Estimated by a model fitted to DFT

{"compound": "2H-MoS2", "space_group": "P63/mmc", "system": "C on Mo's site next to La on Mo's site", "method": "estimated HSE", "binding energy (positive if they attract) (between neutral defects) [eV]": 1.56}
{"compound": "zinc-blende TeZn", "system": "(Li_Zn–P_Te) defect complex", "method": "estimated HSE", "binding energy (positive if they attract) (between neutral defects) [eV]": -0.11}
{"compound": "wurtzite GaN", "space_group": "P63mc, hexagonal", "system": "(Be_Ga–Y_Ga) defect complex", "method": "estimated HSE", "binding energy (positive if they attract) (Be_Ga(0) + Y_Ga(0) → Be_Ga–Y_Ga(0)) [eV]": 0.36}
{"compound": "sphalerite (SZn)", "system": "(F_S–Zr_Zn) defect complex", "method": "ML-estimated HSE", "binding energy (positive if they attract) (Fermi level at mid-gap) [eV]": -0.18}